Estimates, from a fitted model

For each compound: ML-estimated forbidden gap [electron volts]; ML-estimated bulk modulus B [GPa]; ML-estimated Debye θ [K]; ML-estimated heat of formation [eV/atom]
BaNa3MnN3 (R-3) | 0.89, 50, 331, -0.48
PbS0.9Te0.1 | 0.48, 49.4, 190, -0.48
Zn0.09Hg0.91Se | 0.52, 55, 151, -0.27
In3 S11 Tl1 Zn6 | 2.74, 49.0, 259, -0.87
H3 Rb1 S6 Se2 | 2.61, 11.4, 178, -0.24
Eu1 Sb4 Te7 | 0.34, 37.9, 166, -0.41
Ag17 Bi1 S17 Si2 Zn3 | 1.74, 50, 174, -0.35
Cr4 Er3 Eu1 O12 | 2.21, 198, 511, -3.19
NiIn1.4Ga0.6Se4 | 1.10, 38.5, 195, -0.58
Rb2VCu0.9Ag0.1S4 | 1.80, 22.5, 202, -1.08
SnZrS0.15Se2.85 | 0.99, 33.0, 199, -1.07
Cd0.29Mg0.71Se | 3.24, 52, 226, -1.25
H1 La1 O5 W1 | 3.99, 78, 323, -2.60
SbSe0.1S0.9Br | 2.08, 22.2, 162, -0.47
CuCd2InS4 | 1.59, 62, 241, -0.68
SiSn0.28Ru0.72S | 0.97, 125, 430, -0.57
Cl2 Cu1 S1 V1 (Cmcm, No. 63) | 1.49, 40.9, 248, -1.09
Cl1 Cr1 H3 O4 | 2.49, 17.9, 275, -1.13
Cs2AgBiI4.8Br1.2 | 1.99, 19.2, 120, -1.03
C3 Cr2 O6 | 2.47, 49.5, 428, -1.48
Mn3Re6SIrO29 | 2.26, 45.7, 260, -1.66
Ga1.3Sb0.7Se0.3 | 0.73, 53, 257, -0.32
As1 Cl2 La3 S5 | 2.99, 48.2, 257, -1.99
SnZr0.1Ti0.9Te3 | 0.11, 29.1, 175, -0.59